Neural-network predictions.

Calculations on a ZnSe (100) [F-43m]/CaGe2O5 (010) [P-1] junction with ML-r²SCAN+rVV10 yield a shortest distance across of 1.97 Å.

With ML-r²SCAN+rVV10, we obtain for a BaSb2O6 (10-11) [P-31m]/KAuO2 (001) [Pmmm] junction a shortest distance across of 2.57 Å.

Calculations on an AgScO2 (0001) [R-3m]/Si (111) [Fd-3m] junction, coincidence cell 4 with ML-r²SCAN+rVV10 yield a shortest distance across of 2.07 Å.

Calculations on a Pt (110) [Fm-3m]/BaNiO3 (10-10) [P63/mmc] junction with ML-r²SCAN+rVV10 yield a shortest distance across of 2.01 Å.